formula & method & remark & valence offset (film less substrate) [eV] \\
\hline
KCl (100) [Fm-3m]/CuGaSe2 (103) [I-42d] heterojunction & ML-r2SCAN+rVV10 with HSE06 band edges & - & -2.58 \\
MgO (100) [Fm-3m]/SrH2 (100) [Pnma] heterojunction & ML-r2SCAN+rVV10 with HSE06 band edges & - & -0.78 \\
Bi2OS2 (001) [P4/nmm]/MnF2 (100) [P42/mnm] heterojunction & ML-r2SCAN+rVV10 with HSE06 band edges & - & 1.11 \\
HgCdO2 (11-1) [C2/m]/SiGe (110) [F-43m] heterojunction & ML-r2SCAN+rVV10 with HSE06 band edges & - & -1.58 \\
ZnGa2O4 (100) [Fd-3m]/AlSb (110) [F-43m] heterojunction, coincidence cell 2 & ML-r2SCAN+rVV10 with HSE06 band edges & - & -3.44 \\
SrF2 (111) [Fm-3m]/CaWO4 (101) [I41/a] heterojunction, coincidence cell 2 & ML-r2SCAN+rVV10 with HSE06 band edges & - & -2.24 \\
SrO (100) [Fm-3m]/PdS (101) [P42/m] heterojunction & ML-r2SCAN+rVV10 with HSE06 band edges & - & -0.65 \\
CdS (110) [F-43m]/YScO3 (100) [Pnma] heterojunction & ML-r2SCAN+rVV10 with HSE06 band edges & - & 1.13 \\
BiOF (001) [P4/nmm]/LiO (10-12) [P63/mmc] heterojunction, coincidence cell 2 & ML-r2SCAN+rVV10 with HSE06 band edges & - & -1.05 \\
Si3N4 (11-20) [P63/m]/BaMg2Bi2 (0001) [P-3m1] heterojunction & ML-r2SCAN+rVV10 with HSE06 band edges & - & -2.78 \\
Co3O4 (100) [Fd-3m]/AgAlO2 (10-10) [P63/mmc] heterojunction & ML-r2SCAN+rVV10 with HSE06 band edges & - & -0.27 \\
MoS2 (0001) [P63/mmc]/Pr2O2Te (103) [I4/mmm] heterojunction & ML-r2SCAN+rVV10 with HSE06 band edges & 4f levels left out & -0.79 \\
Al2O3 (0001) [R-3c]/Y2MoO6 (100) [C2/c] heterojunction & ML-r2SCAN+rVV10 with HSE06 band edges & - & -0.76 \\
SiC2N4 (110) [Pn-3m]/Mg2Ge (110) [Fm-3m] heterojunction & ML-r2SCAN+rVV10 with HSE06 band edges & - & -2.91 \\
MgO (100) [Fm-3m]/LaOCl (001) [P4/nmm] heterojunction & ML-r2SCAN+rVV10 with HSE06 band edges & - & 2.07 \\
Fm-3m NaBr(100) on P21/m V2O5(001) & ML-r2SCAN+rVV10 with HSE06 band edges & - & 2.15 \\